Task: estimate the ML-r2SCAN result for the CuS2/Ge(111) contact.
Answer: interfacial energy -0.14 J/m^2

Task: estimate the ML-r2SCAN result for TaPd3 on InP(110).
Answer: interfacial energy 0.48 J/m^2

Q: What does ML-r2SCAN give for PdTe2 on O-terminated diamond(001)?
A: The interfacial energy is -1.05 J/m^2.

Q: What does ML-r2SCAN give for the PdSb/ZnS(110) contact?
A: The interfacial energy is 1.04 J/m^2.

Task: estimate the ML-r2SCAN result for ScZn on InAlP2(001).
Answer: interfacial energy -0.87 J/m^2

Task: estimate the ML-r2SCAN result for the Pt3Si/β-Ga2O3(001) contact.
Answer: interfacial energy 1.12 J/m^2

Task: estimate the ML-r2SCAN result for the Ni2Ge/GaAs(110) contact.
Answer: interfacial energy 1.07 J/m^2

Task: estimate the ML-r2SCAN result for Ru2Si on β-Ga2O3(100).
Answer: interfacial energy 1.75 J/m^2

Task: estimate the ML-r2SCAN result for VZn3 on CdSe(0001).
Answer: interfacial energy 0.56 J/m^2

Q: What does ML-r2SCAN give for the Sc3In/InP(110) contact?
A: The interfacial energy is -1.88 J/m^2.

Task: estimate the ML-r2SCAN result for the V3Sb/Si(100) contact, with interfacial In.
Answer: interfacial energy 1.04 J/m^2

Task: estimate the ML-r2SCAN result for Bi on AlSb(001).
Answer: interfacial energy 0.54 J/m^2

Q: What does ML-r2SCAN give for the K/AlSb(001) contact?
A: The interfacial energy is -0.74 J/m^2.

Task: estimate the ML-r2SCAN result for the ZrNi/Cd2SeTe(001) contact.
Answer: interfacial energy -0.13 J/m^2

Task: estimate the ML-r2SCAN result for the TiSi2/CdSe(10-10) contact.
Answer: interfacial energy 0.74 J/m^2

Task: estimate the ML-r2SCAN result for the V3Sn/AlP(001) contact.
Answer: interfacial energy 0.69 J/m^2

Task: estimate the ML-r2SCAN result for the LaGa2/Si(110) contact, with interfacial Pt.
Answer: interfacial energy 0.07 J/m^2

Q: What does ML-r2SCAN give for the Yb/InP(110) contact?
A: The interfacial energy is -2.93 J/m^2.

Q: What does ML-r2SCAN give for the ReO3/c-BN(110) contact?
A: The interfacial energy is -1.01 J/m^2.

Q: What does ML-r2SCAN give for the HfIr3/ZnSe(110) contact?
A: The interfacial energy is 0.96 J/m^2.

Task: estimate the ML-r2SCAN result for VNi3 on GaAs(001).
Answer: interfacial energy 1.01 J/m^2

Q: What does ML-r2SCAN give for the Y3Au2/InAlP2(001) contact?
A: The interfacial energy is -1.35 J/m^2.

Task: estimate the ML-r2SCAN result for the ZrBi/InAlAs2(001) contact.
Answer: interfacial energy 0.12 J/m^2

Task: estimate the ML-r2SCAN result for the ZrAg/GaAs(100) contact.
Answer: interfacial energy -0.74 J/m^2

Q: What does ML-r2SCAN give for LaH2 on O-terminated diamond(001)?
A: The interfacial energy is -5.50 J/m^2.

Task: estimate the ML-r2SCAN result for ZrNi2Ga on 4H-SiC(0001).
Answer: interfacial energy 1.39 J/m^2

Task: estimate the ML-r2SCAN result for the Hf2Ga/InAs(100) contact.
Answer: interfacial energy -0.04 J/m^2

Task: estimate the ML-r2SCAN result for the Mo5Si3/GaP(110) contact.
Answer: interfacial energy 1.50 J/m^2

Task: estimate the ML-r2SCAN result for the AuPb2/Ge(111) contact.
Answer: interfacial energy 0.51 J/m^2

Q: What does ML-r2SCAN give for the TiNi/AlGaN2(0001) contact?
A: The interfacial energy is -0.79 J/m^2.

Q: What does ML-r2SCAN give for NbN on c-BN(110)?
A: The interfacial energy is 2.69 J/m^2.

Q: What does ML-r2SCAN give for ScRh on β-Ga2O3(001)?
A: The interfacial energy is -2.07 J/m^2.